Machine-learning estimates, not calculations

zinc-blende GaSb, nearest-neighbor pair of a Ga_i interstitial and a Cu_i interstitial | ML-HSE06 | binding energy of the complex formed via Cu_i(+1) + Ga_i(+1) → Cu_i–Ga_i(+2): 0.04 eV
molybdenite (MoS2) in P63/mmc, one Hf atom in place of a host Mo atom directly beside Cl substituting for S | ML-estimated HSE06 | binding energy (positive if they attract) (Cl_S(+1) + Hf_Mo(-1) → Cl_S–Hf_Mo(0)): 0.96 eV
beta-Si3N4 in P63/m, B substituting for Si adjacent to substitutional Sc on the Si site | estimated HSE06 | E_B (neutral): 1.04 eV
β-SiC, defect pair of vanadium incorporated on the carbon sublattice and molybdenum incorporated on the carbon sublattice | surrogate DFT-HSE06 | binding energy (neutral defects, positive means attraction): 0.63 eV
monoclinic HfO2, Re_Hf-Sn_Hf pair | estimated HSE06 | fixed-charge binding energy (q = +3): 0.17 eV
rhombohedral LaAlO3 in R-3c, complex of a Zn atom occupying an Al site and a Zr atom occupying a La site | ML-predicted HSE06 | binding energy, neutral complex from neutral partners: 4.47 eV
wurtzite GaN, Sc on Ga's site next to interstitial N | ML-estimated HSE06 | energy released by the reaction Sc_Ga(0) + N_i(+1) → Sc_Ga–N_i(+1): 0.21 eV
MgO in Fm-3m, C-on-Mg substitution and B substituting for Mg on neighbouring sites | ML-predicted HSE06 | binding energy of the -2 complex: 4.04 eV
diamond (C), C vacancy beside Au on the C site | surrogate HSE06 | pair binding energy at total charge -1: 8.41 eV
zinc-blende GaP, 1NN complex of a single La atom replacing Ga with an interstitial N atom | surrogate HSE06 | binding energy in the neutral charge state: 0.3 eV
wurtzite AlN in P63mc, Hf on the Al site beside Cl in place of one N atom | ML-predicted HSE06 | neutral-state association energy: 1.22 eV
α-quartz SiO2, Re_Si-Y_Si pair | estimated HSE06 | charge-conserving binding energy for Re_Si(+1) + Y_Si(-1) → Re_Si–Y_Si(0): 1.37 eV
c-BN, W-on-B substitution and F substituting for N on neighbouring sites | estimated HSE06 | binding energy of the complex formed via F_N(+2) + W_B(+1) → F_N–W_B(+3): -0.54 eV
α-Al2O3, C on Al's site next to interstitial N | ML-HSE06 | binding energy (Fermi level at the conduction band's bottom): 0.95 eV
anatase (TiO2), Sr_Ti substitutional defect adjacent to N at an interstitial site | ML-predicted HSE06 | pair binding energy at total charge -1: 0.56 eV
cubic Y2O3 in Ia-3, substitutional Se on the O sublattice next to Ti in place of one Y atom | estimated HSE06 | neutral-state association energy: 0.85 eV
rutile GeO2, Sb at a Ge site beside Nb at a Ge site | ML-HSE06 | pair binding energy at total charge +1: -0.21 eV
orthorhombic Si2N2O, La on the Si sublattice adjacent to an interstitial Co atom | estimated HSE06 | binding energy with the Fermi level at mid-gap: 1.31 eV
zinc-blende SiGe, Se_Ge-Ni_i pair, an ordered alloy | ML-estimated HSE06 | binding energy (positive if they attract) (Fermi level at mid-gap): 0.08 eV
monoclinic ZrO2, As at a Zr site paired with Ge on the Zr site | ML-HSE06 | complex binding energy with E_F at mid-gap: 0.47 eV
β-Ga2O3, extra Mn atom between lattice sites paired with the Y-on-Ga substitution at nearest-neighbour distance | ML-predicted HSE06 | pair binding energy at total charge +1: 0.09 eV
cuprite Cu2O, nearest-neighbour configuration of a single Sn atom replacing Cu and Nb at a site normally held by Cu | estimated HSE06 | binding energy at E_F = the valence band's top: -0.88 eV
bixbyite In2O3, Be substituting for In with Ca substituting for In as its nearest neighbour | surrogate HSE06 | complex binding energy for total charge 0: 1.1 eV
tungstenite (WS2) in P63/mmc, complex of As on the S sublattice and one Ta atom in place of a host W atom at nearest-neighbour separation | ML-estimated HSE06 | binding energy for E_F pinned at mid-gap: -0.6 eV